orthorhombic yttrium scandium indium selenide (Y3ScIn12Se24) (space group Cmc21) was studied in ML-r²SCAN, where its electronic permittivity equals 7.09. Within ML-HSE06, rhombohedral barium lanthanum molybdenum oxide (Ba6La2Mo3O18) (space group R-3m) is found to have an electronic permittivity of 4.24. Within ML-HSE06, ZrTi4Ge2O14 (space group Pnma) is found to have an electronic permittivity of 4.57. triclinic La(O2)2 (space group P-1) was studied in ML-PBE0, where its electronic permittivity equals 3.44.